{"formula": "Rb2YF5", "sg": "Pnma", "case": "at 300 K", "xc": "ML-r²SCAN", "Λ_median of heat-carrying phonons [nm]": 10.1}
{"formula": "Au4Ba2Ga3Si", "sg": "P-4m2", "xc": "ML-r²SCAN", "vF,rms [×10⁵ m/s]": 5.31}
{"formula": "B2BaO5Sr", "sg": "P21/c", "xc": "ML-r²SCAN", "predicted min. direct gap [eV]": 5.06}
{"formula": "Au16Mg3SrZn4", "sg": "Fmm2", "xc": "ML-r²SCAN", "λ_dip (reflectance) [nm]": 469}
{"formula": "CsF12Pd2Rb3", "sg": "P321", "xc": "ML-r²SCAN", "specific heat cv at 298 K [J/(g K)]": 0.468}
{"formula": "IrO5Tl2", "sg": "Pnna", "xc": "ML-r²SCAN", "μ0M [T]": 0.002}
{"formula": "Ba6Zn23", "sg": "Fm-3m", "xc": "ML-r²SCAN", "spectral reflectance R(λ) at 450 nm [%]": 63.6}
{"formula": "AlN5SrTh", "sg": "C2/c", "xc": "ML-r²SCAN+U shifted to the HSE06 gap", "Abbe value": 10.1}